# Machine-learning estimates for real and hypothetical materials (not first-principles results)

Calculations on Sn vacancy in Ag2CaSnS4 (I-4) (in the growth that favours it most) with ML-r2SCAN with HSE06 band edges (remark: further charges may be stable) yield a defect formation energy at mid-gap of 2.6 eV.